# Approximate values from a learned model for possibly hypothetical materials

formula, theory, remark, result
MgB₇(011)/hexagonal CdSe(101̄0) interface, ML-r2SCAN+rVV10 with HSE06 band edges, -, VBO (MgB₇ − CdSe) 0.65 eV
CdZnTe₂(100) [zincblende (110)]/MgGeAs₂(110) interface, ML-r2SCAN+rVV10 with HSE06 band edges, -, VBO (CdZnTe₂ − MgGeAs₂) -0.02 eV
CdZnTe₂(001) [zincblende (100)]/AlInAs₂(100) [zincblende (110)] interface, ML-r2SCAN+rVV10 with HSE06 band edges, -, VBO (CdZnTe₂ − AlInAs₂) 0.07 eV
GaAs(100)/CaHI(001) interface, ML-r2SCAN+rVV10 with HSE06 band edges, -, VBO (GaAs − CaHI) 2.19 eV
ThCl₄(001)/polar orthorhombic ZrO₂(110) interface, ML-r2SCAN+rVV10 with HSE06 band edges, -, VBO (ThCl₄ − ZrO₂) -0.13 eV
hexagonal MoTe₂(0001)/Cu₃NbS₄(110) interface, ML-r2SCAN+rVV10 with HSE06 band edges, -, VBO (MoTe₂ − Cu₃NbS₄) 0.03 eV
InP(110)/cubic ZrO₂(111) interface, ML-r2SCAN+rVV10 with HSE06 band edges, -, VBO (InP − ZrO₂) 2.56 eV
NdSF(001)/RbLaSe₂(101̄1) interface, ML-r2SCAN+rVV10 with HSE06 band edges, 4f levels left out, VBO (NdSF − RbLaSe₂) -0.72 eV
Rb₂PtCl₆(111)/FeSe₂(010) interface, ML-r2SCAN+rVV10 with HSE06 band edges, -, VBO (Rb₂PtCl₆ − FeSe₂) -1.83 eV
ZnSnF₆(011̄2)/BeSe(100) interface, ML-r2SCAN+rVV10 with HSE06 band edges, -, VBO (ZnSnF₆ − BeSe) -5.07 eV
cubic CsPbBr₃(100)/Ho₂O₃(100) interface, ML-r2SCAN+rVV10 with HSE06 band edges, 4f levels left out, VBO (CsPbBr₃ − Ho₂O₃) 2.69 eV
F-43m CdTe(100) on C2/c Nb2O5(001), ML-r2SCAN+rVV10 with HSE06 band edges, -, VBO (CdTe − Nb₂O₅) 3.52 eV